Crystal & Symmetry & Case & Theory & Energy of formation [eV] \\
\hline
trigonal Ga₂Zr₅C₃ & No. 162 & neutral V_C defect, C-rich & ML-r²SCAN & 2.83 \\
orthorhombic VB & No. 63 & neutral Vac_B defect, B-rich & ML-r²SCAN & 3.39 \\
Rb2CuFeTe4 & Fddd & neutral Cu vacancy, Cu-rich & ML-r2SCAN+rVV10 & 0.93 \\
tetragonal Hf₂WPd & No. 123 & neutral V_Hf defect, Hf-rich & ML-r²SCAN & 3.54 \\
rhombohedral SiMgSb₂ & No. 160 & neutral V_Sb defect, Sb-rich & ML-r2SCAN+rVV10 & 1.48 \\
MnSSb6 & C2/m & neutral S vacancy, S-rich & ML-r²SCAN & 1.85 \\
rhombohedral Ta₃CSe₃ & No. 148 & neutral V_Se defect, Se-rich & ML-r²SCAN & 3.36 \\
tetragonal BaFeSi₄O₁₀ & No. 129 & neutral V_Fe defect, Fe-rich & ML-r²SCAN & 3.96 \\
Ca2GeO4 & P21/c & neutral Ge vacancy, Ge-rich & ML-r²SCAN & 8.78 \\
CaCo2Si & Fm-3m & neutral Co vacancy, Co-rich & ML-r²SCAN & -0.37 \\
tetragonal Cs₆Te₂S & No. 139 & neutral V_Te defect, Te-rich & ML-r2SCAN+rVV10 & 4.01 \\
Zr3V3C & Fd-3m & neutral Zr vacancy, Zr-rich & ML-r²SCAN & 3.94 \\